Every entry in this file is a machine-learned estimate of what the listed functional would return, not a calculated or measured result. Some random noise has been added.

At the ML-r2SCAN+rVV10 level, the work of separation after relaxation for Al(001) on Al-ended aluminium diboride-type AlB2(0001) with Mn at an areal density of 9.7 nm^-2 between them (remark: this method has passed no lab check, and failed one on pairs that react) is 3.5 J/m².
Note on a film of TiAl(101) on Hf-ended SrHfO3(101) (orthorhombic perovskite structure) with Cl at a coverage of 0.15 ML at the interface (remark: this method failed a lab check: a work of adhesion's change between two substrates): relaxed adhesion energy (work per area to split the interface, minimized over which surface keeps the impurity) with ML-r2SCAN+rVV10 is 0.47 J/m².
Within ML-r2SCAN+rVV10, the relaxed interfacial work of separation for Os(0001) bonded to B-ended aluminium diboride-type NbB2(0001) with C at an areal density of 10.3 nm^-2 in between (remark: this method has passed no lab check, and failed one on pairs that react) comes to about 3.2 J/m2.
Within the ML-r2SCAN approximation, the relaxed work of separation (impurity left on the energetically preferred surface) for the Ir(111)-on-Nb2O5(110) (B-type pentoxide structure) interface carrying 1/4 ML of O (remark: not checked against measurements) takes the value 0.34 J/m².
As for the interface between Mo(110) and V-ended A15-type V3Si(001) containing an amount of B equivalent to 1/3 ML (remark: not checked against measurements), the work of separation with ML-r2SCAN comes out at 4.7 J/m².
Turning to Cr(110) on B-ended ScB2(11-21) (aluminium diboride structure) with N at a coverage of 0.43 ML between them (remark: not checked against measurements), the ML-r2SCAN relaxed adhesion energy (work per area to split the interface, minimized over which surface keeps the impurity) amounts to about 4.3 J/m2.
System: Cr(110) on TaC(110) (rock salt structure) with F at an areal density of 10.7 nm^-2 trapped beneath the film (remark: this method has passed no lab check, and failed one on pairs that react); functional: ML-r2SCAN+rVV10; work of separation (relaxed separated slabs minus the joined interface, per unit area, with the impurity on its preferred side): 1.42 J/m2.
The ML-r2SCAN relaxed separation work (lower of the values for leaving the impurity on the film or on the substrate) for the Cr(110)/Pd2Si(10-11) (Fe2P structure) boundary decorated with 10.6 atoms/nm² of H (remark: not checked against measurements) is 1.8 J/m2.
ML-r2SCAN puts the relaxed work of separation (cost per unit area of detaching the film, with the impurity on the more favourable face) for the Mo(110)/Ta3N5(110) (pseudobrookite structure) junction incorporating O at a coverage of 1/4 ML (remark: not checked against measurements) at 1.4 J/m².
Estimated interfacial work of separation for corundum-type Al2O3(0001) covered first with 11.9 atoms of S per square nanometre and then with Sn(100) (remark: not checked against measurements) (ML-r2SCAN): 0.2 J/m2.
What does ML-r2SCAN+rVV10 give for the interfacial work of separation of CoAl(110) on V-ended VB2(0001) (aluminium diboride structure) with 0.38 ML of Mn between them (remark: this method has passed no lab check, and failed one on pairs that react)? about 3.68 J/m².
The table lists the ML-r2SCAN separation energy per unit area (after relaxation, impurity kept on the side that minimizes the energy) for an interface holding 4.1e14 atoms/cm² of O between Ni(111) and AlN(10-10) (wurtzite structure) (remark: not checked against measurements) as 1.6 J/m2.
Question: For Sr(001) deposited over 3.6 atoms of C per square nanometre on rock salt-type TiC(001) (remark: not checked against measurements), what is the work of adhesion (energy per area to part the interface into relaxed surfaces, leaving the impurity where the energy is lower) in ML-r2SCAN? Answer: 1.6 J/m2.
For corundum-type Ga2O3(11-20) coated with Au(111), with C at a coverage of 0.82 ML at the boundary (remark: this method failed a lab check: a work of adhesion's change between two substrates), the separation energy per unit area (after relaxation, impurity kept on the side that minimizes the energy) at the ML-r2SCAN+rVV10 level of theory is 0.8 J/m².
Method: ML-r2SCAN; property: film-substrate work of separation (including relaxation, with the impurity remaining on the surface where it is more stable); structure: CaO(110) (rock salt structure) covered first with a sheet density of 3.1e14 Ti atoms per cm² and then with W(110) (remark: not checked against measurements); value: 2.7 J/m².
